Estimates, from a fitted model

Columns: ML-estimated atomic volume Ω [Å³]; ML-estimated formation enthalpy [eV per atom]; ML-estimated Debye temperature Θ_D [K]; ML-estimated thermal conductivity [W/(cm K)]; ML-estimated volume modulus [GPa]
Ba2ZrS6 (barium zirconium sulfide) (space group P42/nmc) | 25.2 -1.78 262 0.0141 45.1
C2FeH8N2O4S2 | 11.64 -0.70 291 0.0163 19.2
K2Fe2Si8O19 | 14.11 -2.85 438 0.0254 64
Na3CuSi2BrO6 | 14.35 -2.36 387 0.0228 55
YbPAu | 19.68 -0.97 217 0.0248 90
PbTi0.29Sn0.71O3 | 13.46 -1.88 325 0.0185 106
Sr3CaIrO6 | 14.13 -2.63 367 0.0221 121
Na2SbPO6 | 12.47 -2.22 443 0.0288 62
Ni2B7Sb2H9 | 10.80 -0.03 345 0.056 33.3
intermetallic YGa4 | 19.16 -0.47 292 0.219 74
EuAgSF | 18.66 -2.24 239 0.0139 67
Sr3Sc2O5Se | 16.40 -3.36 374 0.0271 99
Rb5Yb2Sb3O13 | 16.71 -2.34 310 0.0272 69
ScCr2LiH4O10 | 10.99 -1.82 395 0.0218 42.2
NNiY3 | 20.4 -0.90 327 0.0480 94
Na2Yb3In2Sb5S16 | 23.6 -0.97 229 0.0077 42.6